ML estimates (not calculations):

At the ML-r2SCAN+rVV10, against HSE06's band edges level, Pd_S in AgGaSeS [Cc] shows a depth of the deepest CTL from the closest band edge of 0.63 eV.
According to ML-r2SCAN, RbTlS2 [R-3m] (at 300 K) has a median phonon scattering time for heat-carrying modes of 4.04 ps.
At the ML-r2SCAN+rVV10 level, InBi9Pd5Pt2 [C2/m] shows a 11 component of the elastic stiffness tensor in Voigt notation of 122 GPa.
According to ML-r2SCAN+rVV10, V₃O₅Hf₄ [C2/m] has a Young's modulus of 282 GPa.